{"formula": "Br2LaNi", "sg": "Cmcm, orthorhombic", "xc": "ML-r2SCAN", "degree of spin polarization of the current [%]": -16}
{"formula": "Mn4Cu7Bi2IrRh2", "sg": "Pm-3m, cubic", "xc": "ML-r2SCAN", "degree of spin polarization of the current [%]": 32}
{"formula": "Eu2Sc3Ge4", "sg": "P21/c, monoclinic", "xc": "ML-r2SCAN+rVV10", "degree of spin polarization of the current [%]": 29}
{"formula": "MnIr3", "sg": "P63/mmc, hexagonal", "xc": "ML-r2SCAN", "degree of spin polarization of the current [%]": 4}
{"formula": "Mg10Zn2NiBi8Pd2", "sg": "R3m, rhombohedral", "xc": "ML-r2SCAN", "degree of spin polarization of the current [%]": 13}
{"formula": "Ti2Nb3V30Au5", "sg": "Pm-3", "xc": "ML-r2SCAN", "degree of spin polarization of the current [%]": -5}
{"formula": "TaMnRu5Rh12", "sg": "P-4m2, tetragonal", "xc": "ML-r2SCAN", "degree of spin polarization of the current [%]": -2}
{"formula": "GdRu2", "sg": "Fd-3m, cubic", "xc": "ML-r2SCAN", "degree of spin polarization of the current [%]": -9}
{"formula": "Fe2Ir6Al", "sg": "Fmmm, orthorhombic", "xc": "ML-r2SCAN", "degree of spin polarization of the current [%]": 5}
{"formula": "K2La6Mn2PtN9", "sg": "I-4m2, tetragonal", "xc": "ML-r2SCAN", "degree of spin polarization of the current [%]": 68}
{"formula": "Ba6ScAlNiRh2", "sg": "P-43m, cubic", "xc": "ML-r2SCAN", "degree of spin polarization of the current [%]": -4}
{"formula": "Ba8Al2Fe2CuPt2", "sg": "Cmmm, orthorhombic", "xc": "ML-r2SCAN", "degree of spin polarization of the current [%]": 10}
{"formula": "La3Zn3Co15Pt", "sg": "Ibca", "xc": "ML-r2SCAN", "degree of spin polarization of the current [%]": 67}
{"formula": "La6Ir3Ga", "sg": "P21/m", "xc": "ML-r2SCAN", "degree of spin polarization of the current [%]": 1}
{"formula": "Sc4MnC4", "sg": "I4/m, tetragonal", "xc": "ML-r2SCAN", "degree of spin polarization of the current [%]": 1}
{"formula": "ZrNi2Pt9", "sg": "P4/mmm, tetragonal", "xc": "ML-r2SCAN", "degree of spin polarization of the current [%]": 8}